SrC2 (Immm), Au on Sr's site | an ML model of the study of a defect (r²SCAN, against HSE06's band edges) (remark: further charges may be stable) | E_form (mid-gap Fermi level, growth conditions favoring the defect): 3.3 eV
47.9ZrO₂–35.4HfO₂–12.5MgO–4.2Y₂O₃ glass (mol%) | ML-r²SCAN+rVV10 (remark: a learned potential made the glass) | energy of formation: -3.6 eV atom⁻¹
Tl₂InCr₂HfSe₈(001) (C2/m) | ML-DFT-r2SCAN | vacuum work function: 4.8 eV
Ir5Sn6Ge (I4mm) | ML-DFT-r2SCAN | bulk resistivity at room temperature: 64 micro-ohm cm
63.7Ga₂O₃–32.4Al₂O₃–3.9TiO₂ glass (mol%) | an ML model of a learned potential | ρ: 3.9 g cm⁻³
strontium disilicide (Pnma) | ML-DFT-r2SCAN | isotope-pure κph at T = 300 K, averaged over directions (BTE, r2SCAN): 1.7 W/m-K
Al₂PoTeSe (I4₁md) | ML-r²SCAN+rVV10 | isotope-pure κph at T = 300 K, averaged over directions (BTE, r2SCAN): 2.8 W/m-K
Lu4N2S3 (C2/m) | ML-DFT-r2SCAN (remark: without LO-TO splitting) | highest optical phonon frequency at Γ: 676 cm^-1